Estimates for ideal, clean interfaces

When I4/mcm CuAl2(211) on R-3m PtCoO2(0001) is calculated with estimated r²SCAN+rVV10, the work of separation is 6.03 J/m².